Estimates, from a fitted model

Columns: ML-estimated elastic constant C44 [GPa]; ML-estimated thermal conductivity [W m⁻¹ K⁻¹]; ML-estimated energy of formation [eV per atom]; ML-estimated bulk modulus B [GPa]
CaH2S2 = 8.6, 7.1, -1.09, 21
F2 = 1.66, 2.33, -0.22, 4.0
V3Sb7 = 27.5, 3.24, -0.15, 80
Mg0.54Fe0.46O = 94, 8.3, -2.36, 160
Rb2PtBr6 = 8.4, 0.65, -1.19, 14
Tb2Pb2O7 = 71, 1.64, -2.33, 160
BaP = 21.4, 1.77, -1.18, 37
CuMg2O4 = 74, 7.5, -2.03, 140
CsF3Zn = 22.3, 2.01, -2.86, 43
Zn2Ge = 39.9, 21.4, -0.04, 71
ScZnPO (R-3m) = 57, 4.72, -2.01, 120
DyCoAsO = 52, 6.8, -1.92, 110
Rb0.6Cs0.4Br = 4.81, 0.96, -2.06, 14
La0.67Y0.33Ni5 = 63, 28.8, -0.28, 140
KAg4F5 = 9.9, 0.80, -1.46, 51
Fe0.95Ti0.05 = 109, 29.7, -0.01, 160
Fe2.6325Mn0.2925Ca0.081Mg0.069Al1.9Si3O12 = 93, 4.36, -2.78, 180
Mg2Sc = 25.7, 23.6, -0.10, 51